Machine-learning estimates, not calculations

R-3m HgIn(10-14) grown on P21/m MoTe2(001)
functional: ML-r2SCAN+rVV10
work of separation (WoS): 0.6 J m⁻²

I4/mmm TiAl3(101) grown on R-3m LiPb(11-20)
functional: ML-r2SCAN+rVV10
work of separation (WoS): 1.6 J m⁻²

Nb(110)/C54-type TiSi2(010) interface
functional: ML-r2SCAN+rVV10
remark: this method has passed no lab check, and failed one on pairs that react
interfacial cleavage energy: 3.9 J m⁻²

Fd-3m LaNi2(100) grown on Pca21 ZrO2(100)
functional: ML-r2SCAN+rVV10
remark: this method failed a lab check: work of separation
work of separation (WoS): 2 J m⁻²

F-43m NiMnSb(100) grown on Fd-3m Ge(110)
functional: ML-r2SCAN+rVV10
remark: this method failed a lab check: work of separation
work of separation (WoS): 2.5 J m⁻²

Fd-3m MgSc2S4(110) on F-43m BN(110)
functional: ML-r2SCAN+rVV10
work of separation (WoS): 0.6 J m⁻²

Pm-3n V3Sn(100) grown on I-42d ZnSiAs2(100)
functional: ML-r2SCAN+rVV10
remark: this method failed a lab check: work of separation
work of separation (WoS): 2.4 J m⁻²

Pm-3n Nb3Sn(100) grown on R-3m CdCN2(01-12)
functional: ML-r2SCAN+rVV10
remark: this method failed a lab check: work of separation
work of separation (WoS): 1.8 J m⁻²

P63/mmc V2GaC(0001) on R-3m RbLuS2(0001)
functional: ML-r2SCAN+rVV10
remark: this method failed a lab check: work of separation
work of separation (WoS): 0.4 J m⁻²

P4/mbm Mo3B2(110) grown on I4/mcm Co2B(101)
functional: ML-r2SCAN+rVV10
work of separation (WoS): 5.3 J m⁻²

P6/mmm Li3N(10-10) grown on Fm-3m Cs2PbCl6(110)
functional: ML-r2SCAN+rVV10
work of separation (WoS): 1.2 J m⁻²

R-3c LaCuO3(10-14) grown on Fm-3m Co2MnGa(110)
functional: ML-r2SCAN+rVV10
work of separation (WoS): 3.3 J m⁻²

Pa-3 PdSb2(110) grown on Immm Nb3B4(001)
functional: ML-r2SCAN+rVV10
work of separation (WoS): 3.1 J m⁻²

P63/mmc Hf(10-11) grown on P63/mmc V2AlC(0001)
functional: ML-r2SCAN+rVV10
work of separation (WoS): 4.3 J m⁻²

P-6m2 WC(11-20) grown on Fm-3m Al(111)
functional: ML-r2SCAN+rVV10
work of separation (WoS): 4 J m⁻²

Pm-3m SmRh(111) grown on R-3m YOF(0001)
functional: ML-r2SCAN+rVV10
remark: this method failed a lab check: work of separation
work of separation (WoS): 0.8 J m⁻²

Fm-3m Co(110) grown on F-43m AlSb(110)
functional: ML-r2SCAN+rVV10
remark: this method failed a lab check: work of separation
work of separation (WoS): 2.7 J m⁻²

P63/mmc AuSn(0001) on Pm-3m YPd3(111)
functional: ML-r2SCAN+rVV10
work of separation (WoS): 2.5 J m⁻²

Fd-3m CoCr2O4(100) grown on R-3m CuGaO2(01-12)
functional: ML-r2SCAN+rVV10
work of separation (WoS): 1.8 J m⁻²

Im-3m W(100) grown on Cmcm ScGe2(021)
functional: ML-r2SCAN+rVV10
work of separation (WoS): 4.2 J m⁻²

Cmce Ga(001) on Fm-3m ZrN(100)
functional: ML-r2SCAN+rVV10
work of separation (WoS): 1.6 J m⁻²

R-3 CaSnO3(10-14) grown on Pnma PrScO3(100)
functional: ML-r2SCAN+rVV10
work of separation (WoS): 2.2 J m⁻²

Pm-3m TbMg(110) on Pnma Ni3B(011)
functional: ML-r2SCAN+rVV10
work of separation (WoS): 3.7 J m⁻²

P63/mmc C(0001) grown on Fddd TiGe2(111)
functional: ML-r2SCAN+rVV10
work of separation (WoS): 0.4 J m⁻²

Fm-3m ScSe(100) on I4mm BaSrTi2O6(110) [perovskite (100)]
functional: ML-r2SCAN+rVV10
remark: this method failed a lab check: work of separation
work of separation (WoS): 2.2 J m⁻²

P63/mmc Os(10-11) grown on I4/mcm CuAl2(211)
functional: ML-r2SCAN+rVV10
work of separation (WoS): 4.9 J m⁻²

TiN(001)/N-terminated Ti3AlN(111) interface
functional: ML-r2SCAN+rVV10
remark: this method has passed no lab check, and failed one on pairs that react
interfacial cleavage energy: 2.1 J m⁻²

Cmcm YGe3(010) grown on P-4m2 AlInAs2(100) [zincblende (110)]
functional: ML-r2SCAN+rVV10
remark: this method failed a lab check: work of separation
work of separation (WoS): 1.5 J m⁻²

Fm-3m Ni(110) grown on P63/mmc BaAgSb(10-10)
functional: ML-r2SCAN+rVV10
remark: this method failed a lab check: work of separation
work of separation (WoS): 1.7 J m⁻²

P63/mmc NbSe2(0001) on Fm-3m Co2MnGe(111)
functional: ML-r2SCAN+rVV10
work of separation (WoS): 2 J m⁻²

P42/n Zr3Si(100) grown on Fd-3m ZrMo2(100)
functional: ML-r2SCAN+rVV10
work of separation (WoS): 4.4 J m⁻²

Im-3m Mo(110) on P42/mnm CrO2(101)
functional: ML-r2SCAN+rVV10
work of separation (WoS): 3.7 J m⁻²